# A fitted model's guesses for materials that may not exist (not first-principles results)

ZnHfS3O12 (space group R3c, rhombohedral) was studied in ML-r2SCAN shifted to the HSE06 gap, where its α at 589 nm (direct transitions only) equals 0 per μm.

Within ML-r2SCAN shifted to the HSE06 gap, Sn5P2Rh2O14 (space group P-1, triclinic) is found to have an α at 589 nm (direct transitions only) of 0 per μm.

Ca2AgIr3S8 (space group R3m) was studied in ML-r2SCAN shifted to the HSE06 gap, where its α at 589 nm (direct transitions only) equals 11 per μm.

MoLaN3 (space group R3m, rhombohedral) was studied in ML-r2SCAN shifted to the HSE06 gap, where its α at 589 nm (direct transitions only) equals 0 per μm.